At the ML-r2SCAN meta-GGA level, AcScAl in #99 shows a modulus of elasticity in shear of 28 GPa.
At the ML-r2SCAN meta-GGA level, ScCo2RuB in #123 shows a modulus of elasticity in shear of 99 GPa.
At the ML-r2SCAN meta-GGA level, K2Na(O2)2 in Ibam shows a modulus of elasticity in shear of 14 GPa.
At the ML-r2SCAN meta-GGA level, Ba2Ga5Sn in #63 shows a modulus of elasticity in shear of 33 GPa.
At the ML-r2SCAN meta-GGA level, GaTa3N6 in #5 shows a modulus of elasticity in shear of 75 GPa.
According to ML-r²SCAN+rVV10, Rb3Ga2Si2SnS5 in #12 has a modulus of elasticity in shear of 15 GPa.
At the ML-r²SCAN+rVV10 level, Ba3Hf2S3O31 in P21/m shows a modulus of elasticity in shear of 18 GPa.
According to ML-r²SCAN+rVV10, HgGaSbSe in #186 has a modulus of elasticity in shear of 22 GPa.
At the ML-r2SCAN meta-GGA level, BaAuGe3 in P21 shows a modulus of elasticity in shear of 32 GPa.
According to ML-r2SCAN meta-GGA, MgHfPd6 in P4/mmm has a modulus of elasticity in shear of 60 GPa.
At the ML-DFT (PBEsol) level, LiPt2Si3 in I4/mmm shows a modulus of elasticity in shear of 37 GPa.
At the ML-r2SCAN meta-GGA level, Y6ScMg5 in #71 shows a modulus of elasticity in shear of 24 GPa.
According to ML-r2SCAN meta-GGA, TiTaMo6 in #123 has a modulus of elasticity in shear of 94 GPa.
At the ML-r2SCAN meta-GGA level, Sr6ZrSe8 in #225 shows a modulus of elasticity in shear of 27 GPa.
According to ML-r2SCAN meta-GGA, Cu2Zn in #63 has a modulus of elasticity in shear of 46 GPa.
According to ML-r2SCAN meta-GGA, Mg2Ge2As3P in C2 has a modulus of elasticity in shear of 31 GPa.
At the ML-r2SCAN meta-GGA level, CoNi4Cu5 in #12 shows a modulus of elasticity in shear of 74 GPa.
At the ML-r²SCAN+D4 level, Y3N2 in R-3m shows a modulus of elasticity in shear of 48 GPa.
According to ML-r2SCAN meta-GGA, W5NiIr6 in #71 has a modulus of elasticity in shear of 184 GPa.
At the ML-r²SCAN+rVV10 level, TlO4 in #3 shows a modulus of elasticity in shear of 14 GPa.
According to ML-r2SCAN meta-GGA, Ba2Eu3Ir7 in #189 has a modulus of elasticity in shear of 33 GPa.
At the ML-r2SCAN meta-GGA level, HfZrCuNi3PtAs4 in #6 shows a modulus of elasticity in shear of 53 GPa.
According to ML-r2SCAN meta-GGA, Lu7Y8BS16(S2)8 in Cm has a modulus of elasticity in shear of 34 GPa.
At the ML-r2SCAN meta-GGA level, LiNiPdSb in #129 shows a modulus of elasticity in shear of 34 GPa.